Estimated by a model fitted to DFT

When one Ge atom in place of a host Si atom as a nearest neighbour of one Cd atom in place of a host Si atom in β-Si3N4 is calculated with ML-estimated HSE06, the Fermi-level-dependent binding energy at the conduction band's bottom is -1.4 eV. We ran estimated r2SCAN on Mg_C + V_C complex in charge state +2 in 4H-SiC and found that its migration enthalpy is 5.01 eV. We ran estimated r2SCAN on mobile interstitial Fe carrying total charge 0 in GeO2 (α-quartz) and found that its migration barrier is 0.42 eV. We ran ML-predicted HSE06 on the Al_Ce-Mg_Ce complex in fluorite CeO2 (remark: shallow levels aren't counted) and found that its thermodynamic charge transition level (+1/0) from the valence band is 0.94 eV. When the B_Al-P_Al complex in wurtzite AlN (space group P63mc) is calculated with estimated HSE06 (remark: shallow levels aren't counted), the 0/-2 level, VBM-referenced is 4.93 eV. When W in place of one Hf atom beside a Nb_Hf substitution in monoclinic HfO2 (space group P21/c) is calculated with ML-HSE06, the binding energy (positive if they attract) (Nb_Hf(-1) + W_Hf(0) → Nb_Hf–W_Hf(-1)) is 0.08 eV. When Hf substituting for Zr paired with substitutional W on the Zr sublattice in monoclinic ZrO2 (space group P21/c) is calculated with surrogate HSE06 (remark: shallow levels aren't counted), the location of ε(+2/+1) above the valence band edge is 2.94 eV. When Ge migration by the interstitial mechanism in ZnTe (space group F-43m) (zinc-blende, charge -2) is calculated with surrogate r2SCAN, the migration enthalpy is 0.82 eV. We ran ML-predicted HSE06 on the Al_Zr-Sr_Hf pair in HfZrO4 (space group Pc) (an ordered alloy) (remark: shallow levels aren't counted) and found that its ε(+1/0) referenced to the valence band edge is 0.73 eV. We ran surrogate HSE06 on the Hf_Si-S_O complex in α-quartz SiO2 and found that its reaction energy gain for Hf_Si(-1) + S_O(0) + e⁻ → Hf_Si–S_O(-2) is 1.11 eV. When the nearest-neighbour configuration of the Si_S substitutional defect and substitutional Na on the Zn site in zinc-blende ZnS (space group F-43m) is calculated with ML-estimated HSE06, the binding energy of the complex formed via Na_Zn(-1) + Si_S(0) → Na_Zn–Si_S(-1) is 0.19 eV. We ran estimated HSE06 on the nearest-neighbour pair of interstitial Mn and the Zn_Si substitutional defect in diamond cubic Si and found that its binding energy (positive if they attract) (Fermi level at the valence band's top) is 1.71 eV.